However they are worded, all statements below give machine-learned estimates of the named method's results, not calculations or measurements. Some random noise has been added.

We report the ML-estimated r2SCAN meta-GGA dopant segregation energy (positive if the dopant prefers the semiconductor interior to every interface site) for a single W interstitial at the VSi2 (CrSi2 type)/Ge(110) interface (remark: an idealized interface) as about -3.5 eV.
With the ML-estimated r2SCAN meta-GGA functional, the work of separation for Bi(0001) on tetragonal zirconia-type ZrO2(101) with Mn at a dose of 8.1e14 cm^-2 between them (remark: not checked against measurements) works out to 0.7 J/m2.
Property: binding energy of the complex for neutral pair from neutral constituents (energy cost of separating the pair); system: the Cr_Zr-Ca_Zr associate in baddeleyite (ZrO2); ML-estimated HSE06 hybrid DFT value: 1.2 eV.
For the relaxed interfacial work of separation for the Ni(111)-on-N-terminated ε-TaN-type TaN(11-21) interface carrying a sheet density of 8.6e14 C atoms per cm² (remark: this method has passed no lab check, and failed one on pairs that react), the ML-estimated r²SCAN+rVV10 value is 2.58 J/m2.
System: Be on Hf's site next to interstitial Pd in monoclinic HfO2 (P21/c); functional: ML-estimated HSE06 hybrid DFT; pairing energy for neutral pair from neutral constituents (energy released on pairing): 5.9 eV.
For a nearest-neighbor As(O)–Hf(Be) pair in wurtzite BeO (P6_3mc), the Eb (neutral defects, > 0 is attractive) expected from ML-estimated HSE06 hybrid DFT is 4.08 eV.
